Values estimated by a neural network for possibly hypothetical materials (not simulated directly):

ML-DFT (r2SCAN) predicts that Cd4As2O9 in C2/m, no. 12 has an average LTC at 300 K excluding isotope scattering, from r2SCAN Boltzmann transport calculations of 1.78 W/mK.
ML-r2SCAN+U predicts that SrAlGaO4 in P-1, no. 2 (300 K) has a κ_lat without phonon-isotope scattering of 3.13 W/mK.
ML-DFT (r2SCAN) gives ordered OsGa0.5Al1.5 in Amm2, no. 38 (temperature: 300) an average LTC at 300 K excluding isotope scattering, from r2SCAN Boltzmann transport calculations of 9.6 W/mK.
ML-DFT (r2SCAN) predicts that CsTlZnF6 in Imma (at 300 K) has a κ_lat without phonon-isotope scattering of 0.92 W/mK.
ML-r2SCAN+rVV10 predicts that Sr3GeS4 in R3m (at 300 K) has a κ_lat without phonon-isotope scattering of 2.11 W/mK.
ML-r2SCAN+U gives CoFe3In3SnO12 in R3, no. 146 (300 K) a κ_lat without phonon-isotope scattering of 7.5 W/mK.
ML-DFT (r2SCAN) gives LiAlGe2N4 in Pc, no. 7 an average LTC at 300 K excluding isotope scattering, from r2SCAN Boltzmann transport calculations of 80 W/mK.
ML-DFT (r2SCAN) gives Sr2Ge7O16 in P-4b2, no. 117 (300 K) a κ_lat without phonon-isotope scattering of 1.92 W/mK.
ML-r2SCAN+rVV10 gives BaP4Se2 in Pnma, no. 62 (300 K) a κ_lat without phonon-isotope scattering of 2.22 W/mK.
ML-DFT (r2SCAN) gives Na2ZnF4 in Pnma (at 300 K) a κ_lat without phonon-isotope scattering of 1.92 W/mK.
ML-r2SCAN+rVV10 gives Na8Sr6H9I3O11 in Cmm2, no. 35 (300 K) a κ_lat without phonon-isotope scattering of 1.26 W/mK.
ML-DFT (r2SCAN) gives Cs2Cu21As7Se14S19 in Pmn21, no. 31 an average LTC at 300 K excluding isotope scattering, from r2SCAN Boltzmann transport calculations of 0.77 W/mK.
ML-r2SCAN+rVV10 predicts that RaPtS2 in P1 has an average LTC at 300 K excluding isotope scattering, from r2SCAN Boltzmann transport calculations of 1.92 W/mK.
ML-r2SCAN+rVV10 gives C2N2OF14 in R3m (at 300 K) a κ_lat without phonon-isotope scattering of 0.76 W/mK.
ML-r2SCAN+rVV10 gives AgInSiTe4 in I-4, no. 82 (300 K) a κ_lat without phonon-isotope scattering of 2.19 W/mK.
ML-DFT (r2SCAN) gives MgIn2GeO6 in R3, no. 146 (300 K) a κ_lat without phonon-isotope scattering of 10.4 W/mK.
ML-DFT (r2SCAN) gives La3CuS5 in P63/mcm, no. 193 (temperature: 300) an average LTC at 300 K excluding isotope scattering, from r2SCAN Boltzmann transport calculations of 1.26 W/mK.
ML-DFT (r2SCAN) predicts that Ba3Hf3Ge2W3O22 in P63/mmc, no. 194 has an average LTC at 300 K excluding isotope scattering, from r2SCAN Boltzmann transport calculations of 2.02 W/mK.
ML-DFT (r2SCAN) gives Ba3Li3CeMn3CuS11 in P-1, no. 2 (300 K) a κ_lat without phonon-isotope scattering of 1.05 W/mK.
ML-DFT (r2SCAN) gives LaEuO3 in P21/m, no. 11 (300 K) a κ_lat without phonon-isotope scattering of 5.8 W/mK.
ML-DFT (r2SCAN) predicts that RaAc2ZnTe5 in I4/mcm, no. 140 (temperature: 300) has an average LTC at 300 K excluding isotope scattering, from r2SCAN Boltzmann transport calculations of 0.53 W/mK.
ML-DFT (r2SCAN) gives Rb3Zn3InP4 in P-1, no. 2 (300 K) a κ_lat without phonon-isotope scattering of 1.23 W/mK.
ML-r2SCAN+U gives MgNiP2O7 in Cc, no. 9 (300 K) a κ_lat without phonon-isotope scattering of 3.8 W/mK.
ML-DFT (r2SCAN) gives Ba2PrSbO6 in P21/c (at 300 K) a κ_lat without phonon-isotope scattering of 1.62 W/mK.
ML-DFT (r2SCAN) gives CsCaInS3 in Pnma (at 300 K) a κ_lat without phonon-isotope scattering of 1.11 W/mK.
ML-DFT (r2SCAN) gives C5H8N2O in P-1, no. 2 (300 K) a κ_lat without phonon-isotope scattering of 1.90 W/mK.
ML-DFT (r2SCAN) predicts that Zn12TiSi5O24 in P1 (at 300 K) has a κ_lat without phonon-isotope scattering of 6.2 W/mK.
ML-DFT (r2SCAN) gives Cs3WI3O15 in P-6m2, no. 187 an average LTC at 300 K excluding isotope scattering, from r2SCAN Boltzmann transport calculations of 0.99 W/mK.
ML-r2SCAN+rVV10 gives ordered ZnSnAs0.5P1.5 in C2, no. 5 an average LTC at 300 K excluding isotope scattering, from r2SCAN Boltzmann transport calculations of 29.6 W/mK.
ML-DFT (r2SCAN) gives Zn3P2S8 in I-4m2, no. 119 (temperature: 300) an average LTC at 300 K excluding isotope scattering, from r2SCAN Boltzmann transport calculations of 4.1 W/mK.
ML-DFT (r2SCAN) gives Ba3Co(CN)3 in P63/m, no. 176 (300 K) a κ_lat without phonon-isotope scattering of 2.59 W/mK.
ML-r2SCAN+rVV10 gives CaSc2Se4 in Imma, no. 74 (300 K) a κ_lat without phonon-isotope scattering of 5.2 W/mK.